A fitted model's guesses for materials that may not exist.

Calculations on Li2Cd2SbP (R3m) (at 300 K) with ML-r²SCAN+rVV10 yield a lattice thermal conductivity κ<sub>l</sub> in the absence of isotopic disorder of 1.83 W/m·K.
With ML-r2SCAN, we obtain for Ta2FeNi (Amm2) (remark: without LO-TO splitting) a maximum zone-center phonon frequency (no LO-TO splitting) of 288 1/cm.
With ML-r²SCAN+rVV10, we obtain for amorphous In<sub>15.4</sub>Sn<sub>10.8</sub>Si<sub>9.7</sub>O<sub>64.1</sub> (remark: a learned potential made the glass) a formation energy per atom of -2.09 eV atom⁻¹.
With ML-r²SCAN+rVV10 with HSE06 band edges, we obtain for the cubic Na<sub>2</sub>Se(110)/cubic Cu<sub>3</sub>TaTe<sub>4</sub>(110) interface a VBO (film relative to the substrate) of -1.13 eV.
Calculations on a (110) slab of orthorhombic Fe<sub>2</sub>TiSn (Pnma) with ML-r2SCAN yield a work function φ of 4.43 eV.
Calculations on a (102) slab of tetragonal HgGaAlSiAs<sub>4</sub> (P-42<sub>1</sub>m) with ML-r2SCAN yield an ionization potential (IP) of 5.28 eV.
With ML-HSE06, we obtain for the (11-1) surface of Co2OF3 (Cm) (from the bulk band edges) an ionization potential (IP) of 7.87 eV.
With ML-r2SCAN, we obtain for amorphous Al42In36Ga22 oxide (remark: a learned potential made the glass) a static relative permittivity of 11.7.
Calculations on a (101) slab of tetragonal LiS<sub>3</sub> (P-42<sub>1</sub>m) (from the bulk band edges) with ML-r2SCAN yield an ionization potential (IP) of 5.41 eV.
Calculations on a Pm<sub>K</sub> center in tetragonal KHF<sub>2</sub> (I4/mcm) with ML-DD-RSH-CAM (remark: further charges may be stable; 4f levels left out) yield a (−/0) thermodynamic transition level above the valence band edge of 9.34 eV.
Calculations on a (021) slab of monoclinic Mg<sub>15</sub>PtHf<sub>16</sub>N<sub>32</sub> (Pc) with ML-r2SCAN yield an E<sub>surf</sub> of 1.51 J/m².
Calculations on a rhombohedral InF<sub>3</sub>(01-12)/SiC(110) [F-43m] stack with ML-r²SCAN+rVV10 (remark: this method failed a lab check) yield a W<sub>sep</sub> of 2.25 J/m².